{"compound": "Tl2Se3", "space_group": "P21/c, No. 14", "method": "ML-optB86b-vdW", "formation energy [eV/atom]": -0.2}
{"compound": "GaFeGe2", "space_group": "P2/c, No. 13", "method": "ML-r2SCAN", "formation energy [eV/atom]": 0.1}
{"compound": "HfP2Se6", "space_group": "Fdd2, No. 43", "method": "ML-r2SCAN+rVV10", "formation energy [eV/atom]": -0.6}
{"compound": "Cr6Sn2GeBiMo4C4", "space_group": "P4/mmm, No. 123", "method": "ML-r2SCAN", "formation energy [eV/atom]": 0.0}